Neural-network predictions for real and hypothetical materials (not calculations):

ML-r2SCAN gives LaRhSe [P213, No. 198] a hole polaron mass of 0.84 m_e. ML-r2SCAN gives B5C2 [P21/c, No. 14] a hole polaron mass of 0.82 m_e. ML-r2SCAN gives BaGe6N8 [Imm2] a hole polaron mass of 4.2 m_e. ML-r2SCAN gives Dy2TiO5 [Pnma] a hole polaron mass of 8.0 m_e.